Estimated by a model fitted to DFT

{"compound": "alpha-Al2O3", "space_group": "No. 167", "system": "Be-Cu pair (Be_i–Cu_i)", "method": "ML-predicted hybrid DFT (HSE06)", "remark": "shallow levels aren't counted", "E(+3/+4) - E_VBM [eV]": 2.02}
{"compound": "wurtzite GaN", "space_group": "P63mc", "system": "F on N's site next to interstitial Mn", "method": "ML-estimated hybrid DFT (HSE06)", "remark": "shallow levels aren't counted", "E(+1/+2) - E_VBM [eV]": 2.24}
{"compound": "polar orthorhombic HfO2", "space_group": "No. 29", "system": "Al-O pair (Al_Hf–O_Hf)", "method": "surrogate hybrid DFT (HSE06)", "remark": "shallow levels aren't counted", "E(−2/−1) - E_VBM [eV]": 3.39}
{"compound": "AlN", "system": "As-Sc pair (As_N–Sc_Al)", "method": "ML-hybrid DFT (HSE06)", "remark": "shallow levels aren't counted", "E(+2/+3) - E_VBM [eV]": 0.55}
{"compound": "Si", "system": "Nb-Cl pair (Nb_Si–Cl_i)", "method": "ML-estimated hybrid DFT (HSE06)", "remark": "shallow levels aren't counted", "E(+1/+2) - E_VBM [eV]": 0.44}
{"compound": "bixbyite Y2O3", "system": "Ge-Nb pair (Ge_Y–Nb_Y)", "method": "estimated hybrid DFT (HSE06)", "remark": "shallow levels aren't counted", "E(−1/0) - E_VBM [eV]": 4.36}
{"compound": "beta-Si3N4", "system": "Ag-Si pair (Ag_Si–Si_N)", "method": "ML-estimated hybrid DFT (HSE06)", "remark": "shallow levels aren't counted", "E(−2/−1) - E_VBM [eV]": 3.32}
{"compound": "zinc-blende Si0.5Ge0.5", "system": "B-Fe pair (B_Si–Fe_i), modeled as an ordered alloy", "method": "ML-predicted hybrid DFT (HSE06)", "remark": "shallow levels aren't counted", "E(0/+1) - E_VBM [eV]": 0.01}
{"compound": "HfSiO4", "space_group": "No. 141", "system": "N-Ti pair (N_O–Ti_Hf)", "method": "ML-predicted hybrid DFT (HSE06)", "remark": "shallow levels aren't counted", "E(+1/+2) - E_VBM [eV]": 1.23}
{"compound": "monoclinic ZrO2", "space_group": "No. 14", "system": "Ga-Na pair (Ga_O–Na_Zr)", "method": "ML-predicted hybrid DFT (HSE06)", "remark": "shallow levels aren't counted", "E(−4/−3) - E_VBM [eV]": 4.13}
{"compound": "alpha-quartz SiO2", "space_group": "No. 154", "system": "Be-F pair (Be_i–F_i)", "method": "ML-hybrid DFT (HSE06)", "remark": "shallow levels aren't counted", "E(−1/+1) - E_VBM [eV]": 6.21}
{"compound": "ordered Hf0.5Zr0.5O2", "space_group": "No. 7", "system": "Be-F pair (Be_Hf–F_i), modeled as an ordered alloy", "method": "ML-hybrid DFT (HSE06)", "remark": "shallow levels aren't counted", "E(−3/−1) - E_VBM [eV]": 2.01}
{"compound": "bixbyite In2O3", "system": "Mo-Co pair (Mo_In–Co_i)", "method": "estimated hybrid DFT (HSE06)", "remark": "shallow levels aren't counted", "E(+4/+5) - E_VBM [eV]": 0.88}
{"compound": "beta-Ga2O3", "space_group": "No. 12", "system": "F-Ni pair (F_O–Ni_i)", "method": "ML-estimated hybrid DFT (HSE06)", "remark": "shallow levels aren't counted", "E(+1/+2) - E_VBM [eV]": 2.71}
{"compound": "2H-MoS2", "system": "N-Ni pair (N_S–Ni_i)", "method": "estimated hybrid DFT (HSE06)", "remark": "shallow levels aren't counted", "E(0/+1) - E_VBM [eV]": 0.08}
{"compound": "rutile SnO2", "space_group": "P42/mnm", "system": "Ba on Sn's site next to interstitial Cu", "method": "ML-estimated hybrid DFT (HSE06)", "remark": "shallow levels aren't counted", "E(0/+1) - E_VBM [eV]": 1.07}